- La$_2$Au$_3$Ga$_4$In [#115], neutral point defect $\mathrm{V_{Ga}}$, Ga-rich: ML-r²SCAN E$_f$ 1.1 eV
- LiScZr$_2$S$_6$ [#162], neutral point defect $\mathrm{V_{S}}$, S-rich: ML-r²SCAN E$_f$ 3.8 eV
- TiCoGe [#62], neutral point defect $\mathrm{V_{Ge}}$, Ge-rich: ML-r²SCAN E$_f$ 3.5 eV
- CaCoZn [Cm], neutral Ca vacancy, Ca-rich: ML-r²SCAN E$_f$ 1.7 eV
- YNi$_4$Si$_2$ [#85], neutral point defect $\mathrm{V_{Y}}$, Y-rich: ML-r²SCAN E$_f$ 4.4 eV
- Ba$_4$(HfO$_3$)Cl$_6$·H$_2$O [#11], neutral point defect $\mathrm{V_{H}}$, H-rich: ML-r²SCAN+rVV10 E$_f$ 3.0 eV
- AgNbO3 [R-3], neutral Nb vacancy, Nb-rich: ML-r²SCAN E$_f$ 12.7 eV
- pyrochlore Gd$_2$Hf$_2$O$_7$, neutral point defect $\mathrm{V_{Gd}}$, Gd-rich: ML-r²SCAN E$_f$ 12.8 eV
- PbLaFe2O6 [Imm2], neutral Fe vacancy, Fe-rich: ML-r²SCAN+U E$_f$ 4.9 eV
- MgScAlO$_4$ [#11], neutral point defect $\mathrm{V_{Sc}}$, Sc-rich: ML-r²SCAN E$_f$ 14.1 eV
- Ti$_2$NbRe [#225], neutral point defect $\mathrm{V_{Re}}$, Re-rich: ML-r²SCAN E$_f$ 2.5 eV
- WCoTa$_6$ [#123], neutral point defect $\mathrm{V_{Ta}}$, Ta-rich: ML-r²SCAN E$_f$ 3.2 eV